Crystal, Space group, Method, Adsorption energy E_ads of N at the HSE06 level [eV]
ZnSiTeO6(110) surface, P42nm, an ML model of the study of adsorption in HSE06 (starting from r2SCAN's structures), 2.10